Approximate values from a learned model for possibly hypothetical materials (not simulated directly).

[ML-r2SCAN+U] NpPa2O6 in #164: estimated energy gap = 0.00 eV
[ML-DFT-r2SCAN] Rh2AuIr2MgY3 in #38: estimated energy gap = 0.00 eV